These calculated values have been blurred a little, so none is exact

approximate HSE06 predicts that As in place of one Si atom paired with substitutional As on the Si sublattice in zinc-blende SiGe (an ordered alloy) (remark: As_Si–As_Si(+2) can rearrange into a lower defect; As_Si–As_Si can rearrange into a lower defect) has a binding energy of the pair in charge state +2 of -0.43 eV. approximate HSE06 gives Sn in place of one Ga atom beside substitutional N on the O sublattice in β-Ga2O3 a binding energy with the Fermi level at the host's own trapped hole's level of -3.11 eV. approximate r2SCAN gives interstitially diffusing N [-3] in BeO (wurtzite) a diffusion barrier (in all three dimensions) of 3.24 eV. approximate HSE06 gives a Mg_Hf substitution paired with W substituting for Hf in m-HfO2 a binding energy of the neutral pair of 4.89 eV. approximate HSE06 predicts that the V_Si-H_i complex in orthorhombic Si2N2O (remark: the host may rearrange around v_Si–H_i(+1); a lower state of v_Si(+1) may be missing; v_Si can rearrange into a lower defect) has a pair binding energy for a Fermi level at the valence band's top of 0.77 eV. approximate HSE06 predicts that the first-neighbour pair formed by the S-on-N substitution and Hf substituting for Al in wurtzite AlN (P63mc) (remark: at or just beyond a band edge in HSE06) has a thermodynamic 0/-1 level above the valence band of 5.92 eV. approximate HSE06 predicts that Zr on Sc's site next to interstitial H in cubic Sc2O3 (Ia-3) has a binding energy of the -2 complex of -0.01 eV. approximate HSE06 predicts that Ga on Sn's site next to N on O's site in rutile SnO2 (remark: Ga_Sn–N_O(+3) has rearranged away from the named sites) has a position of the +3/-1 level above the VBM of 1.98 eV.